Surrogate-model predictions

ML-estimated r2SCAN+rVV10 gives DyH2(110) (Fm-3m) on top of RbCl(110) (Fm-3m) (remark: this method failed a lab check: work of separation) a W_sep of 0.4 J/m2. ML-estimated r2SCAN+rVV10 predicts that Fd-3m HfW2(100) on P63/mcm Hf5Ge3(10-10) has a W_sep of 4.4 J/m2. ML-estimated r2SCAN+rVV10 predicts that ZrRh3(100) (Pm-3m) on top of BN(0001) (P63/mmc) (remark: this method failed a lab check: work of separation) has a W_sep of 0.9 J/m2. ML-estimated r2SCAN+rVV10 gives P63/mmc BN(0001) on R-3m RbHoO2(0001) a W_sep of 0.2 J/m2. ML-estimated r2SCAN+rVV10 gives VB(111) (Cmcm) on top of ScAl3(110) (Pm-3m) a W_sep of 3.1 J/m2. ML-estimated r2SCAN+rVV10 predicts that Ag(001) bonded to orthorhombic perovskite-structured LaGaO3(010) (remark: this method failed a lab check: a work of adhesion's change between two substrates) has a W_sep of 1.5 J/m2. ML-estimated r2SCAN+rVV10 predicts that CuAu3(100) (Pm-3m) on top of MgAs4(100) (P41212) (remark: this method failed a lab check: work of separation) has a W_sep of 1.4 J/m2. ML-estimated r2SCAN+rVV10 predicts that NdPt2(100) (Fd-3m) on top of HfC(100) (Fm-3m) has a W_sep of 2.5 J/m2. ML-estimated r2SCAN+rVV10 gives Hf3Si2(111) (P4/mbm) on top of CuSe2(001) (Pnnm) a W_sep of 3.8 J/m2. ML-estimated r2SCAN+rVV10 predicts that Pm-3m Ca3BiN(110) on Fm-3m ThO2(110) has a W_sep of 1.6 J/m2. ML-estimated r2SCAN+rVV10 predicts that NbIr(100) (P4/mmm) on top of CaTiO3(001) (Pnma) (remark: this method failed a lab check: work of separation) has a W_sep of 2.7 J/m2. ML-estimated r2SCAN+rVV10 predicts that AuSn(0001) (P63/mmc) on top of Na2Se(111) (Fm-3m) (remark: this method failed a lab check: work of separation) has a W_sep of 0.9 J/m2.